Compound; Functional; Interfacial energy per unit area (γ_int) [J/m2]
CdZnTe2(001) covered by SrSi; ML-r2SCAN meta-GGA; -1.12
InGaP2(001) covered by Ti2Pd; ML-r2SCAN meta-GGA; -0.43
ZrRuSi on ZnO(10-10); ML-r2SCAN meta-GGA; -0.93
CdSe(10-10) covered by Sc3RuC4; ML-r2SCAN meta-GGA; -0.91
AlGaAs2(001) covered by Er3Si5; ML-r2SCAN meta-GGA; -0.01
Si(001) covered by YTe, with Ag segregated at the interface; ML-r2SCAN meta-GGA; 0.43
6H-SiC(000-1) covered by MgY; ML-r2SCAN meta-GGA; 0.96
Ru on O-terminated diamond(001); ML-r2SCAN meta-GGA; 0.77